# Output of a DFT surrogate for possibly hypothetical materials (not first-principles results)

| Compound | Space group | Case | Functional | Remark | Result |
|---|---|---|---|---|---|
| ScB2/β-Ga2O3(100) Schottky contact | - | - | ML-r²SCAN with HSE06 band edges | this method failed a lab check | electron barrier 0.13 eV |
| Ni16Sr7MnU8O48 | I4/m, tetragonal | - | ML-DFT (r2SCAN) | - | energy of formation -2.47 eV per atom |
| Ir(111)–Ca-terminated CaSnO3(010) interface | - | - | ML-r²SCAN+rVV10 with HSE06 band edges | - | electron barrier 1.00 eV |
| MgHf–amorphous SiO2 interface | - | - | ML-DFT (r2SCAN) | a learned potential made the glass; this method failed a lab check | effective work function 3.35 eV |
| amorphous Zn31Ga27In22Al20 oxide | - | - | ML-r²SCAN+rVV10 | a learned potential made the glass | Young's modulus 106 GPa |
| SrCu2Al | Pmmn, orthorhombic | - | ML-r²SCAN+rVV10 | - | bulk modulus 55 GPa |
| BaHfP2 | R3m | - | ML-hybrid DFT (HSE06) | - | predicted band gap 0.00 eV |
| Sr3GeIBrO4 | I4mm, tetragonal | - | ML-DFT (r2SCAN) | - | hole mass 1.39 m_e |
| WB2/GaN(0001) Schottky contact | - | - | ML-DFT (r2SCAN) | - | interface energy 1.23 J/m² |
| Na3AgO2 | Ibam, orthorhombic | N-for-O substitution (N_O) | ML-r²SCAN with HSE06 band edges | further charges may be stable | transition level above valence band (0/-1) 1.66 eV |
| amorphous 74ZrO2·26BaO | - | - | ML-r²SCAN+rVV10 | a learned potential made the glass | Young's modulus 94 GPa |
| Na2Pb3S4 | C2/m, monoclinic | at 300 kelvin | ML-r²SCAN+rVV10 | - | isotopically pure lattice thermal conductivity 1.01 W/(m K) |
| DyPdIn | Pnma, orthorhombic | - | ML-DFT (r2SCAN) | - | resistivity at 300 K 40.6 μΩ cm |
| hexagonal MoSe2(0001)/columbite-type CaNb2O6(010) heterostructure | - | - | ML-r²SCAN+rVV10 with HSE06 band edges | - | valence offset (film less substrate) 3.10 eV |
| amorphous Ta0.8Dy0.2O1.67N0.42 on GaN | - | - | ML-r²SCAN with hybrid band edges | a learned potential made the glass; this method failed a lab check; 4f levels left out | electron barrier 0.92 eV |
| Nd2Ta6Sn2Au2O25 | C2/c, monoclinic | - | ML-hybrid DFT (HSE06) | - | electronic permittivity 4.58 |
| MnFe2Br3Cl4 | P1, triclinic | - | ML-r²SCAN+U+rVV10 and HSE06 | - | electronic permittivity 3.51 |
| interface of SrZrO3 with K0.5Na0.5Ta0.5Nb0.5O3, coherently strained to (001)-oriented KTaO3 | - | - | an ML model of a dielectric-dependent hybrid with spin–orbit coupling | this method failed a lab check | hole barrier from the first layer into the second -0.40 eV |
| rutile-type IrO2(110) on top of tetragonal AgYTe2(101) | - | - | ML-r²SCAN+rVV10 with HSE06 band edges | this method failed a lab check | electron barrier 1.13 eV |
| interface of In0.125Ga0.875As0.125Sb0.875 with HgCdSe (Hg content 31.25%), coherently strained to (001)-oriented GaAs | - | - | ML-HSE06 with spin–orbit coupling | this method failed a lab check | hole barrier from the first layer into the second 1.29 eV |
| BSb2Pd3F15 | P2_1, monoclinic | - | ML-DFT (r2SCAN) | - | energy of formation -2.13 eV per atom |
| CaCuAs | P6_3/mmc, hexagonal | Nd-for-Ca substitution (Nd_Ca), in the growth limit that most favours this defect | ML-r²SCAN with HSE06 band edges | further charges may be stable | formation energy with Fermi level in mid gap 0.90 eV |
| hydrogen in molybdenum at 400 K | - | - | ML-DFT (r2SCAN) | - | free energy of segregation to grain boundaries -0.94 eV |
| Zr2AlCO | P4/nmm, tetragonal | - | ML-DFT (r2SCAN) | - | shear modulus 106 GPa |
| K4Ir3O9 | C2, monoclinic | (041) surface | ML-DFT (r2SCAN) | - | surface energy 0.59 J/m² |
| InBi on SiGe(110) | - | - | ML-r²SCAN with HSE06 band edges | this method failed a lab check | electron barrier 0.85 eV |
| Al2GeO4 | Ama2, orthorhombic | (100) surface, from the bulk band edges | ML-hybrid DFT (HSE06) | - | ionization potential 7.54 eV |
| Bi2P4S13 | C2/c, monoclinic | - | ML-DFT (r2SCAN) | - | mean electron mass 1.92 electron masses |
| Rb2ZrCl6 | Fm-3m | (331) surface, from the bulk band edges | ML-r²SCAN+rVV10 | - | ionization potential 7.55 eV |
| amorphous Ge40Te49Se11 | - | - | ML-r²SCAN with HSE06's shift | a learned potential made the glass; this method failed a lab check | predicted Tauc gap 0.48 eV |
| CsRbAl2TaO5(AsO4) | P2_12_12_1, orthorhombic | - | ML-DFT (r2SCAN) | - | electronic permittivity by r2SCAN 2.67 |
| PtGe/AlN(000-1) Schottky contact | - | - | ML-r²SCAN with HSE06 band edges | this method failed a lab check | electron barrier 2.76 eV |